Estimated by a model fitted to DFT

diamond-cubic germanium (space group Fd-3m, no. 227), nitrogen–antimony complex (Nᵢ–Sb_Ge) by ML-estimated DFT-HSE06 (remark: shallow levels aren't counted) → (1+/0) thermodynamic transition level above the valence band edge 0.19 eV
4H-carborundum (space group P6₃mc, no. 186), niobium–chlorine complex (Nb_C–Cl_C) by estimated DFT-HSE06 (remark: shallow levels aren't counted) → (2+/1+) thermodynamic transition level above the valence band edge 2.2 eV
monoclinic ordered Hf₀.₅Zr₀.₅O₂ (space group Pc, no. 7), vacancy–cadmium complex (V_Zr–Cd_Hf), an ordered alloy by surrogate DFT-HSE06 (remark: shallow levels aren't counted) → (4-/6-) thermodynamic transition level above the valence band edge 2.32 eV
monoclinic HfO2 (space group P21/c), Sr on Hf's site next to interstitial Cr by estimated DFT-HSE06 (remark: shallow levels aren't counted) → (0/1-) thermodynamic transition level above the valence band edge 3.3 eV
2H-tungsten(IV) sulfide, selenium–fluorine complex (Se_S–F_S) by ML-predicted DFT-HSE06 (remark: shallow levels aren't counted) → (1+/0) thermodynamic transition level above the valence band edge 0.65 eV
wurtzite ZnO (space group P63mc), C on O's site next to interstitial Cu by ML-predicted DFT-HSE06 (remark: shallow levels aren't counted) → (1+/0) thermodynamic transition level above the valence band edge 1.59 eV
zinc-blende aluminium arsenide (space group F-43m, no. 216), hydrogen–sulfur complex (Hᵢ–S_As) by ML-DFT-HSE06 (remark: shallow levels aren't counted) → (2+/0) thermodynamic transition level above the valence band edge 0.43 eV
zinc-blende indium monophosphide, oxygen–lithium complex (O_P–Li_In) by estimated DFT-HSE06 (remark: shallow levels aren't counted) → (0/1-) thermodynamic transition level above the valence band edge 0.13 eV